Values estimated by a neural network for known or invented materials (not calculations).

[ML-HSE06 with spin–orbit coupling] GaP0.3125Sb0.6875/Hg0.5625Cd0.4375S interface grown on AlP0.75Sb0.25(001) (remark: this method failed a lab check): valence band discontinuity ΔEv (positive if higher in GaP0.3125Sb0.6875) = 1.38 eV